Machine-learning estimates, not calculations

crystal & space group & system & method & remark & result \\
\hline
wurtzite aluminum nitride & - & Na–S defect pair (Na$_{\mathrm{i}}$–S$_{\mathrm{N}}$) & surrogate HSE & - & pairing energy (energy released on pairing) for neutral defects 1.02 eV \\
4H-SiC & P63mc & Ag on Si's site next to Pt on Si's site & ML-estimated HSE & - & pairing energy (energy released on pairing) for Ag$_{\mathrm{Si}}^{-2}$ + Pt$_{\mathrm{Si}}^{-1}$ -> (Ag$_{\mathrm{Si}}$-Pt$_{\mathrm{Si}}$)$^{-3}$ -0.12 eV \\
sinoite (disilicon dinitride oxide) & - & F–Cl defect pair (F$_{\mathrm{N}}$–Cl$_{\mathrm{N}}$) & estimated HSE & - & pairing energy (energy released on pairing) for Cl$_{\mathrm{N}}^{0}$ + F$_{\mathrm{N}}^{0}$ -> (Cl$_{\mathrm{N}}$-F$_{\mathrm{N}}$)$^{0}$ 1.14 eV \\
InGaZnO$_{4}$ (IGZO) & P2/m & Se–Fe defect pair (Se$_{\mathrm{O}}$–Fe$_{\mathrm{Zn}}$), atomically ordered alloy & estimated HSE & - & pairing energy (energy released on pairing) for Fe$_{\mathrm{Zn}}^{+1}$ + Se$_{\mathrm{O}}^{+1}$ -> (Fe$_{\mathrm{Zn}}$-Se$_{\mathrm{O}}$)$^{+2}$ 0.01 eV \\
alpha-quartz silica & - & Sr–Se defect pair (Sr$_{\mathrm{Si}}$–Se$_{\mathrm{O}}$) & estimated HSE & - & pairing energy (energy released on pairing) for Se$_{\mathrm{O}}^{+1}$ + Sr$_{\mathrm{Si}}^{+1}$ -> (Se$_{\mathrm{O}}$-Sr$_{\mathrm{Si}}$)$^{+2}$ 4.91 eV \\
HfZrO4 & Pc & Te migration by the interstitial mechanism, ordered ferroelectric, charge 0 & ML-estimated HSE & - & migration barrier 1.05 eV \\
wurtzite GaN & P63mc & vacancy of N next to a vacancy of N & ML-HSE & shallow levels aren't counted & charge-state transition level (+2/+1) referenced to the VBM 2.4 eV \\
rutile titanium dioxide & P4$_{2}$/mnm & vacancy–Si defect pair (V$_{\mathrm{Ti}}$–Si$_{\mathrm{Ti}}$) & ML-predicted HSE & - & pairing energy (energy released on pairing) for Si$_{\mathrm{Ti}}^{0}$ + V$_{\mathrm{Ti}}^{0}$ -> (Si$_{\mathrm{Ti}}$-V$_{\mathrm{Ti}}$)$^{0}$ 0.31 eV \\
TaN & P-6m2 & Be migration by the vacancy mechanism, WC-type, on Ta's site, paired with a vacancy of Ta & ML-predicted r²SCAN & - & migration barrier 3.15 eV \\
zinc-blende SiGe & - & P–As defect pair (P$_{\mathrm{Ge}}$–As$_{\mathrm{Ge}}$), atomically ordered alloy & estimated HSE & shallow levels aren't counted & charge-state transition level (+2/+1) referenced to the VBM 0.86 eV \\
beta-silicon nitride & - & Na–Ti defect pair (Na$_{\mathrm{i}}$–Ti$_{\mathrm{Si}}$) & estimated HSE & shallow levels aren't counted & charge-state transition level (-1/-2) referenced to the VBM 5.49 eV \\
bixbyite In2O3 & Ia-3 & C on In's site next to Hf on In's site & ML-HSE & - & pairing energy (energy released on pairing) for C$_{\mathrm{In}}^{+1}$ + Hf$_{\mathrm{In}}^{+1}$ + e⁻ -> (C$_{\mathrm{In}}$-Hf$_{\mathrm{In}}$)$^{+1}$ 0.18 eV \\
MgO (magnesium oxide) & Fm$\bar{3}$m & Lu–C defect pair (Lu$_{\mathrm{Mg}}$–C$_{\mathrm{Mg}}$) & surrogate HSE & - & pairing energy (energy released on pairing) for C$_{\mathrm{Mg}}^{-3}$ + Lu$_{\mathrm{Mg}}^{0}$ -> (C$_{\mathrm{Mg}}$-Lu$_{\mathrm{Mg}}$)$^{-3}$ 2.65 eV \\
Al2O3 & C2/m & Co migration by the interstitial mechanism, θ-phase, charge +1 & ML-r²SCAN & - & migration barrier 0.3 eV \\
beta-gallium oxide & - & Li–As defect pair (Li$_{\mathrm{Ga}}$–As$_{\mathrm{O}}$) & ML-predicted HSE & - & pairing energy (energy released on pairing) for As$_{\mathrm{O}}^{+1}$ + Li$_{\mathrm{Ga}}^{-2}$ -> (As$_{\mathrm{O}}$-Li$_{\mathrm{Ga}}$)$^{-1}$ 1.5 eV \\
monoclinic ZrO2 & P21/c & K on Zr's site next to interstitial Cl & ML-HSE & - & pairing energy (energy released on pairing) for K$_{\mathrm{Zr}}^{-1}$ + Cl$_{\mathrm{i}}^{+1}$ -> (K$_{\mathrm{Zr}}$-Cl$_{\mathrm{i}}$)$^{0}$ 1.26 eV \\
h-boron nitride & P6$_{3}$/mmc & Hf–As defect pair (Hf$_{\mathrm{B}}$–As$_{\mathrm{N}}$) & surrogate HSE & - & pairing energy (energy released on pairing) for neutral defects 1.13 eV \\
C (carbon) & Fd$\bar{3}$m & N–Al defect pair (N$_{\mathrm{i}}$–Al$_{\mathrm{C}}$) & ML-predicted HSE & - & pairing energy (energy released on pairing) for Al$_{\mathrm{C}}^{-1}$ + N$_{\mathrm{i}}^{0}$ -> (Al$_{\mathrm{C}}$-N$_{\mathrm{i}}$)$^{-1}$ 0.69 eV \\
wurtzite zinc oxide & - & Y–Be defect pair (Y$_{\mathrm{Zn}}$–Be$_{\mathrm{Zn}}$) & ML-predicted HSE & - & pairing energy (energy released on pairing) for neutral defects 0.2 eV \\
2H-tungsten disulfide & P6$_{3}$/mmc & H–C defect pair (H$_{\mathrm{i}}$–C$_{\mathrm{i}}$) & ML-estimated HSE & - & pairing energy (energy released on pairing) for C$_{\mathrm{i}}^{0}$ + H$_{\mathrm{i}}^{-1}$ -> (C$_{\mathrm{i}}$-H$_{\mathrm{i}}$)$^{-1}$ 2.77 eV \\
zircon-type ZrSiO$_{4}$ & - & Zn–Ti defect pair (Zn$_{\mathrm{Si}}$–Ti$_{\mathrm{Zr}}$) & ML-predicted HSE & shallow levels aren't counted & charge-state transition level (-2/-3) referenced to the VBM 4.84 eV \\
wurtzite BeO & P63mc & F on O's site next to Si on Be's site & ML-estimated HSE & - & pairing energy (energy released on pairing) for F$_{\mathrm{O}}^{+1}$ + Si$_{\mathrm{Be}}^{+2}$ -> (F$_{\mathrm{O}}$-Si$_{\mathrm{Be}}$)$^{+3}$ -1.9 eV \\
rock-salt tantalum carbide & Fm$\bar{3}$m & diffusion of Ta-site Ni via Ta vacancies & ML-r²SCAN & - & migration barrier 4.38 eV \\
zinc-blende cadmium telluride & - & Sb–Cl defect pair (Sb$_{\mathrm{Cd}}$–Cl$_{\mathrm{Te}}$) & surrogate HSE & - & pairing energy (energy released on pairing) for Cl$_{\mathrm{Te}}^{+1}$ + Sb$_{\mathrm{Cd}}^{+1}$ -> (Cl$_{\mathrm{Te}}$-Sb$_{\mathrm{Cd}}$)$^{+2}$ 0.02 eV \\